formula; functional; remark; Schottky barrier height for electrons [eV]
Fm-3m LaBi(100) on Pnma MoO3(100); ML-r2SCAN+rVV10 with HSE06 band edges; this method failed a lab check; 0.24
orthorhombic Ni2Si(001)/orthorhombic Sr3P4(110) interface; ML-r2SCAN+rVV10 with HSE06 band edges; this method failed a lab check; 0.59
CrB-type TaB(010)/B1 CdO(100) interface; ML-r2SCAN+rVV10 with HSE06 band edges; this method failed a lab check; -1.07
Pm-3m ZrRh3(110) on P-3m1 CaZn2P2(10-11); ML-r2SCAN+rVV10 with HSE06 band edges; this method failed a lab check; 0.80
cubic TiIr3(100)/rhombohedral NaTlO2(10-14) interface; ML-r2SCAN+rVV10 with HSE06 band edges; this method failed a lab check; -0.59
pyrochlore Bi2Ir2O7(111)/cubic BaO(100) interface; ML-r2SCAN+rVV10 with HSE06 band edges; this method failed a lab check; 1.31
tetragonal NbAs(101)/tetragonal Si3Ge(112) [diamond structure (110)] interface; ML-r2SCAN+rVV10 with HSE06 band edges; this method failed a lab check; 0.37
hexagonal MoC(10-11)/monoclinic La2SiO5(010) interface; ML-r2SCAN+rVV10 with HSE06 band edges; this method failed a lab check; 2.14